Machine-learning estimates, not calculations

ML-estimated r²SCAN+rVV10 run on interface between La(001) and polar orthorhombic hafnia-type HfO2(110) (remark: this method failed a lab check: a work of adhesion's change between two substrates) finished: work of separation W_sep = 1.85 J/m²
ML-estimated r²SCAN+rVV10 run on P6/mmm YCu5(11-21) deposited on I4/mcm Fe2B(211) finished: work of separation W_sep = 3.24 J/m²
ML-estimated r²SCAN+rVV10 run on Fm-3m Ni(100) deposited on Pmmn Cu3Sn(001) finished: work of separation W_sep = 3.13 J/m²
ML-estimated r²SCAN+rVV10 run on P63/mmc CrSb(0001) deposited on Pm-3m ZrRu(110) finished: work of separation W_sep = 2.83 J/m²
ML-estimated r²SCAN+rVV10 run on I4/mcm Ni2B(211) deposited on Fd-3m MgCu2(110) finished: work of separation W_sep = 3.45 J/m²
ML-estimated r²SCAN+rVV10 run on P63/mmc Pt2B(0001) deposited on I4/mcm Ta2Ni(110) finished: work of separation W_sep = 5.24 J/m²
ML-estimated r²SCAN+rVV10 run on P63/mmc La(0001) on Fm-3m Al(111) finished: work of separation W_sep = 2.21 J/m²
ML-estimated r²SCAN+rVV10 run on P-3m1 SrZn2P2(10-11) deposited on P42/mnm SnO2(100) finished: work of separation W_sep = 0.95 J/m²
ML-estimated r²SCAN+rVV10 run on Pt(111) on AlF3(11−20) (rhombohedral trifluoride structure) (remark: this method failed a lab check: a work of adhesion's change between two substrates) finished: work of separation W_sep = 0.32 J/m²
ML-estimated r²SCAN+rVV10 run on Fm-3m Au(110) deposited on Fd-3m LiGa(110) finished: work of separation W_sep = 2.28 J/m²
ML-estimated r²SCAN+rVV10 run on Im-3m V(110) on P63/mmc V2AlC(0001) finished: work of separation W_sep = 5.52 J/m²
ML-estimated r²SCAN+rVV10 run on P63/mmc La(0001) deposited on Cmc21 Ge2ON2(110) (remark: this method failed a lab check: work of separation) finished: work of separation W_sep = 3.16 J/m²
ML-estimated r²SCAN+rVV10 run on P63/mmc Ti3Al(0001) deposited on Pm-3m NbRh3(111) finished: work of separation W_sep = 5.56 J/m²
ML-estimated r²SCAN+rVV10 run on P63/mmc Ti(10-11) on P6/mmm ThIr5(0001) finished: work of separation W_sep = 6.79 J/m²
ML-estimated r²SCAN+rVV10 run on R-3m Bi2Te3(0001) deposited on F-43m GaP(111)B finished: work of separation W_sep = 0.41 J/m²
ML-estimated r²SCAN+rVV10 run on P-3m1 Co2AlSi2(11-20) deposited on Pnma Pt2Ge3(100) finished: work of separation W_sep = 2.74 J/m²
ML-estimated r²SCAN+rVV10 run on P6322 Ni3N(10-11) deposited on I4/mmm HfH2(101) finished: work of separation W_sep = 3.58 J/m²
ML-estimated r²SCAN+rVV10 run on P-3m1 SiTe2(01-11) deposited on I4/mcm Ni2B(110) finished: work of separation W_sep = 2.9 J/m²
ML-estimated r²SCAN+rVV10 run on Pm-3m Po(100) deposited on R-3c Ni3C(01-12) finished: work of separation W_sep = 2.33 J/m²
ML-estimated r²SCAN+rVV10 run on Pm-3n Nb3Au(110) deposited on F-43m InAs(110) (remark: this method failed a lab check: work of separation) finished: work of separation W_sep = 2.72 J/m²
ML-estimated r²SCAN+rVV10 run on Pm-3m Ti3InN(111) deposited on Pnnm RuP2(001) (remark: this method failed a lab check: work of separation) finished: work of separation W_sep = 4.12 J/m²
ML-estimated r²SCAN+rVV10 run on P-421c Pd4Se(001) on Fm-3m Mg2Ge(111) (remark: this method failed a lab check: work of separation) finished: work of separation W_sep = 3.01 J/m²
ML-estimated r²SCAN+rVV10 run on P63/mmc Nb2GaC(0001) deposited on Fm-3m LaN(100) (remark: this method failed a lab check: work of separation) finished: work of separation W_sep = 2.43 J/m²
ML-estimated r²SCAN+rVV10 run on Co(0001) on MgAl2O4(001) (spinel structure) (remark: this method failed a lab check: a work of adhesion's change between two substrates) finished: work of separation W_sep = 0.99 J/m²